Machine-learning estimates, not calculations

Calculations on Ge on Zn moving with a neighbouring V_Zn in charge state -2 in ZnS in F-43m (zinc-blende) with ML-estimated HSE06 yield a rate-limiting migration barrier of 1.63 eV.
With estimated r2SCAN, we obtain for the +2 state of interstitial C in rutile GeO2 a kinetic barrier to long-range diffusion of 1.47 eV.
Calculations on interstitial Ni atoms [+2] in SiC (4H) with ML-predicted r2SCAN yield an activation energy for migration of 2.27 eV.
With estimated HSE06, we obtain for the +2 state of Pt_int in Cu2O in Pn-3m (cuprite) a migration enthalpy of 1.1 eV.
Calculations on interstitially diffusing Co carrying total charge +2 in θ-Al2O3 with ML-HSE06 yield an activation energy for migration of 0.45 eV.
With ML-r2SCAN, we obtain for migration of interstitial Ru in ZnTe in F-43m (zinc-blende, charge 0) a long-range migration barrier of 0.81 eV.
With ML-HSE06, we obtain for interstitial Br atoms carrying total charge -1 in silicon a hopping barrier for long-range diffusion of 1.21 eV.
With ML-estimated r2SCAN, we obtain for P interstitial, q = +3 in TiO2 in P42/mnm (rutile) a migration barrier of 1.36 eV.
With surrogate r2SCAN, we obtain for Ta_Ca with a neighbouring V_Ca, q = -1 in CaF2 (fluorite-type) a hopping barrier for long-range diffusion of 2.59 eV.
Calculations on the -2 state of C atom at an interstitial site in ZnSe in F-43m (zinc-blende) with ML-predicted r2SCAN yield a hopping barrier for long-range diffusion of 1.01 eV.
Calculations on substitutional Cu on the Sc sublattice diffusing with a Sc vacancy in the -5 charge state in Sc2O3 in Ia-3 (bixbyite) with estimated r2SCAN yield a migration barrier of 2.07 eV.
With ML-predicted r2SCAN, we obtain for Cr on interstitial sites in charge state +2 in GaN in P63mc (wurtzite) a hopping barrier for long-range diffusion of 1.46 eV.